Q: What does ML-r²SCAN+rVV10 give for Pd5Pt3P16 (P3)?
A: The formation energy per atom is -0.56 eV atom⁻¹.

Task: estimate the ML-r2SCAN meta-GGA result for Cd2CS4 (P2_1).
Answer: formation energy per atom -0.35 eV atom⁻¹